Surrogate-model predictions

Compound & Method & Remark & Ideal work of separation (W_sep) [J m⁻²] \\
\hline
orthorhombic PdSe₂(001) grown on orthorhombic SrZrO₃(101) & ML-r²SCAN+rVV10 & - & 0.63 \\
C15 PrMg₂(100) grown on tetragonal NbP(001) & ML-r²SCAN+rVV10 & - & 2.95 \\
I4/mcm Ta2Si(211) on P42/mnm RuO2(100) & ML-r²SCAN+rVV10 & - & 4.75 \\
rock-salt LaBi(100) grown on rutile IrO₂(110) & ML-r²SCAN+rVV10 & - & 2.78 \\
hexagonal NbSe₂(0001) grown on tetragonal Y₂BiO₂(103) & ML-r²SCAN+rVV10 & - & 0.95 \\
monoclinic Cu₂SiS₃(010) grown on cubic BaZrO₃(110) & ML-r²SCAN+rVV10 & - & 1.51 \\
tetragonal Ta₅Ge₃(110) grown on tetragonal HfSiS(001) & ML-r²SCAN+rVV10 & - & 2.02 \\
P63/mmc Zn(10-10) on Ibam V6Si5(011) & ML-r²SCAN+rVV10 & - & 2.67 \\
cubic LiCl(100) grown on cubic CdS(110) & ML-r²SCAN+rVV10 & - & 0.25 \\
orthorhombic Pd₃Te₂(110) grown on cubic CeO₂(111) & ML-r²SCAN+rVV10 & this method failed a lab check: work of separation & 0.83 \\
antifluorite Rh₂P(111) grown on marcasite-type CuSe₂(010) & ML-r²SCAN+rVV10 & - & 1.53 \\
monoclinic Pd₅B₂(201) grown on CsCl-type TbZn(110) & ML-r²SCAN+rVV10 & - & 3.32 \\